Estimates for ideal, clean interfaces

| crystal | functional | remark | work of separation W_sep [J/m2] |
|---|---|---|---|
| ErAuSn(110) covered by HfW2(110) | surrogate r²SCAN+rVV10 | this method failed a lab check: work of separation | 3.37 |
| Cu2MgSiS4(010) covered by Re(0001) | surrogate r²SCAN+rVV10 | this method failed a lab check: work of separation | 1.69 |